Machine-learning estimates, not calculations

With ML-estimated r²SCAN+rVV10, we obtain for a rhombohedral CaCN2(01-12)/tetragonal Sr4P2O(001) junction a work of separation of 0.62 J/m2.
With ML-estimated r²SCAN+rVV10, we obtain for a cubic Lu2O3(100)/tetragonal OsAl2(001) junction a work of separation of 1.51 J/m2.
With ML-estimated r²SCAN+rVV10, we obtain for a cubic PbSe(100)/cubic SrTiO3(100) junction a work of separation of 0.59 J/m2.
Calculations on Fd-3m SrPd2(111) on Pm-3m LuPd(111) with ML-estimated r²SCAN+rVV10 yield a work of separation of 2.43 J/m2.
Calculations on a cubic Cu(111)/cubic YB12(110) junction with ML-estimated r²SCAN+rVV10 yield a work of separation of 3.25 J/m2.
Calculations on P6/mmm HfB2(10-11) on I-42d CuAlTe2(110) with ML-estimated r²SCAN+rVV10 (remark: this method failed a lab check: work of separation) yield a work of separation of 1.53 J/m2.
With ML-estimated r²SCAN+rVV10, we obtain for a hexagonal Hf(0001)/hexagonal Tb(0001) junction a work of separation of 2.85 J/m2.
With ML-estimated r²SCAN+rVV10, we obtain for P63/mmc MoSe2(0001) on P-6m2 InSe(0001) a work of separation of 0.25 J/m2.
Calculations on a cubic PdCu3(110)/orthorhombic Sr2SnS4(010) junction with ML-estimated r²SCAN+rVV10 (remark: this method failed a lab check: work of separation) yield a work of separation of 1.33 J/m2.
Calculations on a cubic ZnGa2O4(110)/orthorhombic SrHfO3(001) junction with ML-estimated r²SCAN+rVV10 yield a work of separation of 2.78 J/m2.
With ML-estimated r²SCAN+rVV10, we obtain for P4/nmm PaAs2(001) on P63mc InN(10-10) (remark: this method failed a lab check: work of separation) a work of separation of 1.77 J/m2.
Calculations on a cubic PrPt2(110)/cubic YIr2(110) junction with ML-estimated r²SCAN+rVV10 yield a work of separation of 4.53 J/m2.
Calculations on a Cr(110) coating on CaCO3(10−14) with ML-estimated r²SCAN+rVV10 (remark: this method failed a lab check: a work of adhesion's change between two substrates) yield a work of separation of 1.06 J/m2.
With ML-estimated r²SCAN+rVV10, we obtain for I4/mcm CuAl2(101) on P63/mmc Cd(0001) a work of separation of 1.36 J/m2.
Calculations on Fm-3m Co2FeAl(111) on Cmcm La3TaO7(110) with ML-estimated r²SCAN+rVV10 (remark: this method failed a lab check: work of separation) yield a work of separation of 1.86 J/m2.
Calculations on a cubic ScPd3(110)/cubic Mo3Ga(110) junction with ML-estimated r²SCAN+rVV10 yield a work of separation of 4.46 J/m2.
Calculations on an orthorhombic ThSe2(101)/tetragonal CuInTe2(110) junction with ML-estimated r²SCAN+rVV10 yield a work of separation of 0.53 J/m2.
Calculations on a trigonal Ta2C(01-11)/cubic HfW2(110) junction with ML-estimated r²SCAN+rVV10 yield a work of separation of 4.43 J/m2.
With ML-estimated r²SCAN+rVV10, we obtain for a cubic Pt(110)/hexagonal Ti2InN(0001) junction a work of separation of 6.27 J/m2.
Calculations on a cubic AgSbF6(100)/cubic RbBr(100) junction with ML-estimated r²SCAN+rVV10 yield a work of separation of 0.51 J/m2.
Calculations on a cubic MgAu(111)/hexagonal Co(0001) junction with ML-estimated r²SCAN+rVV10 yield a work of separation of 2.72 J/m2.
Calculations on Ibam Ti6Ge5(010) on Fm-3m Pt(100) with ML-estimated r²SCAN+rVV10 yield a work of separation of 4.91 J/m2.
With ML-estimated r²SCAN+rVV10, we obtain for an Au(001) coating on NaTaO3(010) (remark: this method failed a lab check: a work of adhesion's change between two substrates) a work of separation of 0.62 J/m2.
Calculations on a cubic LaZn(111)/tetragonal MgF2(101) junction with ML-estimated r²SCAN+rVV10 (remark: this method failed a lab check: work of separation) yield a work of separation of 0.79 J/m2.